Compound, Space group, Theory, Below-bandgap Fresnel reflectance
orthorhombic SrMg2P2, C222_1, ML-HSE06, 0.20
triclinic NiV4(PO4)6, P-1, ML-r²SCAN+U and PBEsol+U, 0.13
trigonal lanthanum phosphate (LaPO4), P3_121, ML-r2SCAN, 0.08
monoclinic Na3Y(PO4)2, C2/m, ML-HSE06, 0.055
monoclinic FeScSe3, P2_1/m, ML-r²SCAN and HSE06, 0.25
hexagonal Eu7Cl2F12, P-6, ML-r²SCAN and HSE06, 0.065
triclinic IrAs3O9, P-1, ML-HSE06, 0.08
trigonal TaV2InO8, P321, ML-r2SCAN, 0.14
rhombohedral Ag3Bi3SnO8, R-3m, ML-HSE06, 0.15
monoclinic MgAl2Bi2Se2, C2, ML-HSE06, 0.24
cubic krypton (Kr), Fm-3m, ML-r2SCAN, 0.037
rhombohedral Na4CeAc3S8, R-3m, ML-HSE06, 0.12